Surrogate-model predictions

Formula & Method & Ideal work of separation [J/m2] \\
\hline
cubic BaMoO₃(110)/cubic AuZn(110) & ML-predicted r²SCAN+rVV10 & 1.3 \\